{"formula": "Al4B6O15", "sg": "R3, no. 146", "case": "V(O)^{×} center, O-rich", "xc": "ML-r2SCAN meta-GGA", "defect formation enthalpy ΔHf [eV]": 6.6}
{"formula": "La-Ru-Al compound La3Ru3Al", "sg": "Cmcm, no. 63", "case": "V(Al)^{×} center, Al-rich", "xc": "ML-DFT (PBEsol)", "defect formation enthalpy ΔHf [eV]": 2.4}